Estimates from a network trained on simulations (not calculations)

Q: What does ML-r²SCAN give for Na2EuNb5Bi2O18 (space group P-1)?
A: The ΔE<sub>f</sub> is -2.62 eV atom⁻¹.

Q: What does ML-r²SCAN give for BaMg<sub>2</sub>Li<sub>2</sub> (space group No. 156)?
A: The ΔE<sub>f</sub> is -0.01 eV atom⁻¹.